| compound | symmetry | system | functional | remark | result |
|---|---|---|---|---|---|
| Fe2SeS3 | Pm | neutral S vacancy, S-rich | ML-r2SCAN+rVV10 | - | defect formation enthalpy ΔHf 3.08 eV |
| HfTaIr | Pmmn, #59 | - | ML-r²SCAN | - | G 76 GPa |
| amorphous gallium-germanium-selenium (64 at.% Ga, 19 at.% Ge and 17 at.% Se) | - | - | ML-r2SCAN with HSE06's shift | a learned potential made the glass; this method failed a lab check | estimated Tauc bandgap Eg 0.72 eV |
| a-SiO₂/a-HfO₂ (oxide layer: 75% Sr + 25% Mg) | - | - | ML-r²SCAN | a learned potential made the glass; this method failed a lab check; the HfO2 is largely crystalline | ΔVt -1.007 V |